Machine-learning estimates, not calculations

alpha-Al2O3 in R-3c, B_Al-Ta_Al complex / ML-predicted HSE06 (remark: shallow levels aren't counted) / +3/+2 ionization level above the VBM 0 eV
monoclinic HfO2, Ca_Hf-Mn_Hf complex / ML-predicted HSE06 (remark: shallow levels aren't counted) / ε(0/-1) − E_V 1.36 eV